Task: estimate the ML-DFT (r2SCAN) result for amorphous SiO2/HfO2 with an oxide layer of 75% Pb and 25% Na (remark: a learned potential made the glass; this method failed a lab check; the HfO2 is largely crystalline).
Answer: change in threshold voltage -1.137 V

Q: What does ML-hybrid DFT (HSE06) give for amorphous Ga24Si9S67 (remark: a learned potential made the glass)?
A: The estimated gap without tail states is 2.97 eV.

Q: What does ML-r²SCAN+rVV10 with HSE06 band edges give for a rhombohedral YOF(0001)/cubic pyrochlore Ca2Ta2O7(110) stack, fit 2?
A: The hole barrier from YOF into Ca2Ta2O7 is -1.55 eV.

Task: estimate the ML-hybrid DFT (HSE06) result for a silicon-for-boron substitution (SiB) in c-BN (remark: further charges may be stable).
Answer: (0/+) thermodynamic transition level above the valence band edge 5.52 eV

Q: What does ML-DFT (r2SCAN) give for monoclinic V3RbO8 (P21/m)?
A: The static dielectric constant is 15.8.

Task: estimate the ML-DFT (r2SCAN) result for Ti5Co4In (P4/mmm).
Answer: shear modulus 74 GPa

Q: What does ML-DFT (r2SCAN) give for monoclinic Ru2La3Sb4 (C2/m)?
A: The formation energy per atom is -0.90 eV per atom.

Q: What does ML-DFT (r2SCAN) give for orthorhombic TiCa3N3 (Cmcm)?
A: The static dielectric constant is 18.3.

Q: What does ML-hybrid DFT (HSE06) give for a native tantalum interstitial (Ta_i) in monoclinic TaMg2N3 (C2/m) (remark: further charges may be stable)?
A: The (0/+) thermodynamic transition level above the valence band edge is 2.12 eV.

Task: estimate the ML-HSE06+SOC result for the InAs/In0.125Al0.6875Ga0.1875Sb heterojunction on a (001) InP substrate (remark: this method failed a lab check).
Answer: electron barrier from InAs into In0.125Al0.6875Ga0.1875Sb 1.04 eV

Q: What does ML-r²SCAN with HSE06 band edges give for the Ti2Pd/Ge(110) metal-semiconductor junction (remark: this method failed a lab check)?
A: The Schottky barrier Φ_n is 0.50 eV.

Task: estimate the ML-DFT (r2SCAN) result for the (111) surface of Sr2Ca5Mg2AlPt2Au (Cmmm).
Answer: surface energy σ 0.66 J/m²

Task: estimate the ML-BEEF-vdW, on RPBE's structures result for tetragonal SbRh3O6 (110) (P41).
Answer: adsorption energy ΔE_O calculated with the BEEF-vdW functional 1.31 eV

Q: What does an ML model of an optimally tuned hybrid with spin-orbit coupling give for monoclinic YNaTeI3Cl5 (P21)?
A: The estimated E_g is 3.80 eV.

Q: What does ML-r²SCAN+rVV10 give for rhombohedral LaSBr (R-3m)?
A: The formation energy per atom is -2.39 eV per atom.

Task: estimate the ML-hybrid DFT (HSE06) result for amorphous Mg0.52Al0.28Si0.2O1.34 (remark: a learned potential made the glass).
Answer: estimated electronic band gap taking tail states into account 4.99 eV

Task: estimate the ML-r²SCAN+rVV10 with HSE06 band edges result for the IrO2(110)/monolayer TiS3 contact (remark: this method failed a lab check).
Answer: Schottky barrier Φ_n 0.15 eV

Task: estimate the ML-DFT (r2SCAN) result for triclinic ordered Ga1.75Al0.25Ge2O7 (P1).
Answer: K_0 124 GPa

Q: What does ML-DFT (r2SCAN) give for tetragonal Au4Fe2Ga3 (110) (I4/mmm)?
A: The vacuum work function is 4.69 eV.

Task: estimate the ML-DFT (r2SCAN) result for cubic MgPb2GeO6 (111) (Fm-3m) (from the bulk band edges).
Answer: ionization potential (IP) 5.08 eV

Q: What does ML-DFT (r2SCAN) give for orthorhombic Sn3Ni4Cu3Sm3 (Cmm2)?
A: The K_0 is 108 GPa.

Q: What does ML-hybrid DFT (HSE06) give for orthorhombic Zr10La3As2P4Se8 (Cmmm)?
A: The estimated E_g is 0.00 eV.

Q: What does ML-r²SCAN+rVV10 and HSE06 give for CuPF5 (C2/c)?
A: The static dielectric constant is 4.96.

Q: What does ML-r²SCAN+U give for orthorhombic MnMgNa2F6 (Pna21)?
A: The shear modulus is 33.2 GPa.